Rough figures, taken from calculations and perturbed at random

crystal & symmetry & case & method & activation energy for migration (in all three dimensions) [eV] \\
\hline
α-Al2O3 & - & S_int, q = -2 & approximate r2SCAN & 2.6 \\
ZrN & Fm-3m & In migration by the vacancy mechanism, rock-salt, on Zr's site, paired with a vacancy of Zr & approximate r2SCAN & 4.77 \\